Machine-learning estimates (not simulated directly):

Hf5ZnIn4 [Imm2] by ML-r2SCAN => −ε_1/ε_2 at 633 nm 0.01
V4WTi3 [Pmmm, No. 47] by ML-r2SCAN => −ε_1/ε_2 at 633 nm 0.03
RhAg2Sc6 [Immm, No. 71] by ML-r2SCAN => −ε_1/ε_2 at 633 nm 0.20
CaTe11Pd [C2/m] by ML-r2SCAN => −ε_1/ε_2 at 633 nm 0.80
Nb2Zn2RuPt2Rh [P1, No. 1] by ML-r2SCAN => −ε_1/ε_2 at 633 nm 0.00
Ag5Rh6S [Cmmm, No. 65] by ML-r2SCAN => −ε_1/ε_2 at 633 nm 0.36
YAg2Rh4 [I4/mmm, No. 139] by ML-r2SCAN => −ε_1/ε_2 at 633 nm 0.39
Nb4YPd [P4/mcc, No. 124] by ML-r2SCAN => −ε_1/ε_2 at 633 nm 0.30
Hf5ScIn12N3 [P41, No. 76] by ML-r2SCAN => −ε_1/ε_2 at 633 nm 0.18
HfRh6Ti [P4/mmm] by ML-r2SCAN => −ε_1/ε_2 at 633 nm 0.16
YZr3 [Cmcm, No. 63] by ML-r²SCAN+rVV10 => −ε_1/ε_2 at 633 nm 0.07
PdTc [Pm-3m] by ML-r2SCAN => −ε_1/ε_2 at 633 nm 0.72
HfTa3Ge4 [Pm-3m, No. 221] by ML-r2SCAN => −ε_1/ε_2 at 633 nm 0.08
MgAs5Zn6 [Immm, No. 71] by ML-r2SCAN => −ε_1/ε_2 at 633 nm 0.04
Sr5SeZn6 [Cmmm, No. 65] by ML-r2SCAN => −ε_1/ε_2 at 633 nm 0.47
PdFe4Si2 [P42/mnm, No. 136] by ML-r2SCAN => −ε_1/ε_2 at 633 nm 0.15